# A fitted model's guesses for real and hypothetical materials

According to ML-r2SCAN+rVV10, amorphous Sc$_{0.64}$Hf$_{0.36}$O$_{1.68}$ (remark: a learned potential made the glass) has a Young's modulus of 143 GPa.

According to ML-r2SCAN+rVV10, bilayer ScZrP$_2$S$_6$ (remark: this method failed a lab check) has a work of separation of 0.248 J/m².

According to ML-r2SCAN+rVV10, Hg(PF$_6$)Cl (C2) has a mean electron effective mass of 0.70 electron masses.

At the ML-r2SCAN+D4 level, Ce$_5$Mn$_6$Cu$_{18}$Ni$_2$P$_{16}$ (I4/mmm) shows a shear modulus of 61 GPa.

According to ML-HSE06 + spin-orbit coupling, the Al$_{0.3125}$Ga$_{0.6875}$As$_{0.625}$P$_{0.375}$/Ga$_{0.875}$In$_{0.125}$P heterojunction, coherently strained to (110)-oriented AlP (remark: this method failed a lab check) has an electron barrier from the first layer into the second of 0.19 eV.

At the ML-r2SCAN+rVV10 level, Cmc21 BaZnF4(010) on Immm Rb2PtS2(001) (remark: this method failed a lab check) shows a work of separation of 0.42 J/m².

According to an ML model of a learned potential, amorphous Si$_{0.75}$Y$_{0.25}$O$_{1.875}$ has a density of 2.91 g/cm³.

At the ML-r²SCAN level, SiGe(110) covered by VB$_2$ shows an interface energy of 1.52 J/m².

According to ML-r2SCAN with HSE06 band edges, a Zr substitutional on In in In$_6$TeO$_{12}$ (R$\bar{3}$) (at the defect's most favorable μ limit) (remark: further charges may be stable) has a formation energy with Fermi level in mid gap of -0.89 eV.

At the ML-r²SCAN level, MgPtAl3 (I4mm) shows a formation energy of -0.52 eV per atom.

At the ML-r2SCAN+rVV10 level, amorphous Sb16Te66Se18 (remark: a learned potential made the glass) shows a formation energy of 0.04 eV/atom.

According to ML-r2SCAN+rVV10 with HSE06 band edges, single-layer WSi$_2$N$_4$ supported on Cu$_3$Au(111) (remark: this method failed a lab check) has an electron barrier of 1.38 eV.

According to ML-r2SCAN and r2SCAN+rVV10, SnTe2O4 (C2/c) has a static dielectric constant of 18.1.

According to ML-r²SCAN, Sr$_3$CdB$_8$S$_{16}$ (P222) has a formation energy of -0.95 eV per atom.

At the ML-HSE06 level, RhPTe (Pca2$_1$) shows a predicted band gap of 1.18 eV.

According to ML-r2SCAN+rVV10 with HSE06 band edges, an Au(001) coating on SrO-terminated SrTiO$_3$(001) has an electron barrier of 1.93 eV.

At the ML-r²SCAN level, KIn$_3$P$_3$ (P$\bar{1}$) (temperature: 300) shows a mean lattice thermal conductivity with one isotope of each element at 300 K by the Boltzmann equation in r2SCAN of 1.48 W/(m K).

At the ML-r²SCAN level, a neutral vacant Er site in ErTa$_7$O$_{19}$ (P$\bar{6}$c2) (Er-rich conditions) shows a formation energy of 14.47 eV.

According to ML-r2SCAN with hybrid band edges, amorphous BeSnO3 on InP (remark: a learned potential made the glass; this method failed a lab check) has an electron barrier of 0.40 eV.

At the ML-r²SCAN level, amorphous Si$_{0.53}$Ba$_{0.25}$Al$_{0.15}$B$_{0.07}$O$_x$N$_y$ (N/(N+O) = 0.57) (remark: a learned potential made the glass) shows a static dielectric constant of 10.1.

At the ML-r²SCAN level, Y$_2$Ge$_2$O$_7$ (C2/m) (remark: without LO-TO splitting) shows a highest zone-center phonon frequency of 935 cm⁻¹.

At the ML-r2SCAN+rVV10 with HSE06 band edges level, Al(110) on a Fe$_3$Al$_2$Si$_3$(001) substrate (remark: this method failed a lab check) shows an electron barrier of 0.77 eV.

At the ML-r²SCAN level, a (100) slab of Sc$_2$TiO (Cmmm) shows a surface energy of 1.36 J/m².

According to ML-HSE06 + spin-orbit coupling, Ge/Al0.625Ga0.375As0.625P0.375 on In0.5625Al0.4375As(001) (remark: this method failed a lab check) has an electron barrier from the first layer into the second of 0.34 eV.